# Surrogate-model predictions for real and hypothetical materials (not simulated directly)

Calculations on Ti2O3(TeO3) in P21/c with ML-r2SCAN + SOC yield a valence spin splitting of 0.00 meV. With ML-r2SCAN+rVV10 shifted to the HSE06 gap, we obtain for TlPb2GaBr6 in R3 a Abbe number of 12.8. Calculations on the Hg0.4375Cd0.5625S0.0625Se0.9375/CdSeTe (Te content 25%) heterojunction, coherently strained to (001)-oriented In0.3125Ga0.6875As0.625Sb0.375 with ML-HSE06 + SOC yield an estimated second layer's gap of 1.10 eV. Calculations on Al3CuW12 in P-1 with ML-r2SCAN meta-GGA yield a universal anisotropy index of 0.187. With ML-HSE06 hybrid DFT, we obtain for the (010) surface of CuCo(AsO4)2 in P21/m (from the bulk band edges) an electron affinity of 7.53 eV. With ML-r2SCAN meta-GGA, we obtain for TmTi31C32 in Cm a Young's modulus of 429 GPa. With ML-r2SCAN meta-GGA, we obtain for NbPd9Au2 in P4/mmm a volume of 15.4 Å³ per atom. With ML-r2SCAN+rVV10 shifted to the HSE06 gap, we obtain for Tl2ThF6 in P-62m a birefringence at long wavelengths of 0.0258. Calculations on TiV2AlC2 in P63/mmc with ML-r2SCAN meta-GGA yield a states at Fermi level of 0.393 per eV per atom. With ML-r2SCAN meta-GGA, we obtain for Zr5Mn4In in P4/mmm a Poisson ratio of 0.272. With ML-r2SCAN meta-GGA, we obtain for Y2Pt2Sn in Immm a resistivity times mean free path along best axis of 12.7 ×10⁻¹⁶ Ω m². Calculations on Ge8Mo3Se10S4 in P4/mbm (calculated at 300 K) with ML-r2SCAN meta-GGA yield a tunnelling percent of conductivity of 3.8. Calculations on Ba5PdIn4 in P4/mmm with ML-r2SCAN meta-GGA yield a rms Fermi velocity of 5.47 ×10⁵ m/s. Calculations on SrLa2Ru in R3m with ML-r2SCAN meta-GGA yield a spin polarisation at Fermi level of 1 %. Calculations on Sc4P2SbTe in P2/m with ML-r2SCAN+rVV10 yield a Debye temperature of 407 K. Calculations on CdI2 in C2/m with ML-r2SCAN+U+rVV10 shifted to the HSE06 gap yield a refractive index at long wavelengths of 2.24. With ML-r2SCAN+rVV10, we obtain for Sr8SnN2 in Pcca an interband ε2 (0.75 eV) of 15.2. With ML-r2SCAN+rVV10, we obtain for the neutral point defect V_In in In2TeSe2 in Fmm2 (In-rich) a unrelaxed formation energy of 4.36 eV. With ML-r2SCAN meta-GGA, we obtain for Ti6RuZn5 in C2/m a reflectance (450 nm) of 51.6 %. Calculations on hexagonal Zr3Al3C5(0001) on a monoclinic Sr2Ru3O10(100) substrate with ML-r2SCAN+rVV10 yield a contact potential of -1.11 eV. With ML-r2SCAN meta-GGA, we obtain for Mg4Zn3Te2WO16 in P21/c (at 300 K) a median speed (heat carriers) of 2.99 km/s. Calculations on NaZn4As3 in R-3m with ML-r2SCAN meta-GGA yield an isochoric specific heat at 298 K of 0.376 J/(g K). Calculations on Na(110) on SiO2(101) (α-cristobalite structure) with ML-r2SCAN+rVV10 (remark: this method failed a lab check) yield a contact angle of 81 degrees. With ML-r2SCAN meta-GGA, we obtain for TiPdC2 in P4/mmm a states at the Fermi level of 0.404 per eV per atom.